Estimated by a model fitted to DFT

TiAl (101)/KTaO3 (110) interface by surrogate r2SCAN+rVV10 (remark: this method failed a lab check: a work of adhesion's change between two substrates) => work of separation 1.6 J/m2
Cmc2_1 MoP2 (111)/Pmmn Cu3Sn (021) interface by surrogate r2SCAN+rVV10 => work of separation 1.9 J/m2
P6_3/mmc Mg (0001)/P6_3/mmc Ta4AlC3 (0001) interface by surrogate r2SCAN+rVV10 => work of separation 3.3 J/m2
Pnnm Zr2Se (010)/Pnma IrSi (010) interface by surrogate r2SCAN+rVV10 => work of separation 3.4 J/m2
Pm-3m Sr3SnO (100)/P6_3/mmc Er (0001) interface by surrogate r2SCAN+rVV10 => work of separation 1.6 J/m2
Fm-3m Al (110)/P2_1/m HfSe3 (001) interface by surrogate r2SCAN+rVV10 (remark: this method failed a lab check: work of separation) => work of separation 0.8 J/m2
Fm-3m Rh2P (111)/P-3m1 Sm2O2S (01-11) interface by surrogate r2SCAN+rVV10 (remark: this method failed a lab check: work of separation) => work of separation 1.1 J/m2
P6_3/mmc Hf3Al3C5 (0001)/F-43m BAs (111)B interface by surrogate r2SCAN+rVV10 (remark: this method failed a lab check: work of separation) => work of separation 3 J/m2
Fm-3m ThN (111)/P-3m1 PtSe2 (0001) interface by surrogate r2SCAN+rVV10 => work of separation 3 J/m2
I-4 Cu2ZnGeTe4 (100)/F-43m CuI (100) interface by surrogate r2SCAN+rVV10 => work of separation 0.5 J/m2
P6_3/mmc Zr (0001)/Immm CsS (011) interface by surrogate r2SCAN+rVV10 (remark: this method failed a lab check: work of separation) => work of separation 1.9 J/m2
C2/m MnPS3(001) on R-3m B6P(01-12) by surrogate r2SCAN+rVV10 => work of separation 1.1 J/m2
F-43m BeSe(110) on R-3 MgTiO3(0001) by surrogate r2SCAN+rVV10 => work of separation 0.5 J/m2
Au (001)/anatase-type TiO2 (001) interface by surrogate r2SCAN+rVV10 (remark: this method failed a lab check: a work of adhesion's change between two substrates) => work of separation 0.8 J/m2
Pm-3m LaMg (110)/Fd-3m ZnGa2O4 (110) interface by surrogate r2SCAN+rVV10 (remark: this method failed a lab check: work of separation) => work of separation 3.4 J/m2
P6_3/mcm Hf5Al3N (10-11)/Fm-3m Fe3Al (110) interface by surrogate r2SCAN+rVV10 => work of separation 3.3 J/m2